Formula & Symmetry & Functional & Refractive index at long wavelengths \\
\hline
K3OI & No. 194 & ML-r2SCAN+rVV10 shifted to the HSE06 gap & 1.7 \\
Cu5Sr3F21 & No. 12 & ML-r2SCAN shifted to the HSE06 gap & 1.8 \\
Rb2KMgSb2 & P-4m2 & ML-r2SCAN+rVV10 shifted to the HSE06 gap & 2.7 \\
CrAl2La3O9 & No. 164 & ML-r2SCAN+U shifted to the HSE06 gap & 2.1 \\
Fe7AgSe2O24 & C2 & ML-r2SCAN+U shifted to the HSE06 gap & 2.3 \\
RuKS3 & No. 148 & ML-r2SCAN shifted to the HSE06 gap & 3.2 \\
K4CeY3Te8 & R-3m & ML-r2SCAN+rVV10 shifted to the HSE06 gap & 2.3 \\
BiGaCdCs2Cl10 & No. 5 & ML-r2SCAN+rVV10 shifted to the HSE06 gap & 1.8 \\
Na8Cr2Fe2S9O3 & Pc & ML-r2SCAN+U shifted to the HSE06 gap & 2.2 \\
InGeF7 & P21 & ML-r2SCAN shifted to the HSE06 gap & 1.50 \\
Pd2Zn2RbCsF12 & No. 29 & ML-r2SCAN+U shifted to the HSE06 gap & 1.7 \\
Ru3Zr2Ba2O12 & No. 198 & ML-r2SCAN shifted to the HSE06 gap & 2.8 \\